TiO2(001) (brookite type)/La(111) interface / ML-r2SCAN+rVV10 (remark: this method failed a lab check) / work of separation 2.41 J m⁻²
ζ-Fe2N-type W2C(111)/Cu3Au(111) interface / ML-r2SCAN+rVV10 (remark: this method failed a lab check) / work of separation 3.04 J m⁻²
Ti-terminated 312 MAX-type Ti3SiC2(0001)/Ti(0001) interface / ML-r2SCAN+rVV10 (remark: this method failed a lab check) / work of separation 4.51 J m⁻²
CuAu(101) on CaTiO3(001) (orthorhombic perovskite structure) / ML-r2SCAN+rVV10 (remark: this method failed a lab check) / work of separation 0.85 J m⁻²
TaN(10−11) (ε-TaN type)/Pb(001) interface / ML-r2SCAN+rVV10 (remark: this method failed a lab check) / work of separation 1.44 J m⁻²
spinel-type MgGa2O4(001)/TiN(001) interface / ML-r2SCAN+rVV10 (remark: this method failed a lab check) / work of separation 1.25 J m⁻²
N-terminated ε-Fe2N-type Ta2N(0001)/Ru(0001) interface / ML-r2SCAN+rVV10 (remark: this method failed a lab check) / work of separation 3.07 J m⁻²
Ru(0001) on YB6(111) (calcium hexaboride structure) / ML-r2SCAN+rVV10 (remark: this method failed a lab check) / work of separation 3.36 J m⁻²
Ga2O3(01−12) (corundum type)/Tl(0001) interface / ML-r2SCAN+rVV10 (remark: this method failed a lab check) / work of separation 0.76 J m⁻²
anti-CdI2-type Nb2C(01−12)/Hf(0001) interface / ML-r2SCAN+rVV10 (remark: this method failed a lab check) / work of separation 4.00 J m⁻²
TiSi2(010) (C49 type)/Rh(111) interface / ML-r2SCAN+rVV10 (remark: this method failed a lab check) / work of separation 4.84 J m⁻²
Pb(111) on Ta-ended TaB2(0001) (aluminium diboride structure) / ML-r2SCAN+rVV10 (remark: this method failed a lab check) / work of separation 2.72 J m⁻²
ζ-Fe2N-type V2C(111)/Fe(110) interface / ML-r2SCAN+rVV10 (remark: this method failed a lab check) / work of separation 4.02 J m⁻²
TaN(10−11) (ε-TaN type)/W(110) interface / ML-r2SCAN+rVV10 (remark: this method failed a lab check) / work of separation 4.24 J m⁻²
Mg(0001) on BaO-ended BaTiO3(001) (cubic perovskite structure) / ML-r2SCAN+rVV10 (remark: this method failed a lab check) / work of separation 0.52 J m⁻²
Zn(0001) on La2O3(0001) (A-type sesquioxide structure) / ML-r2SCAN+rVV10 (remark: this method failed a lab check) / work of separation 0.73 J m⁻²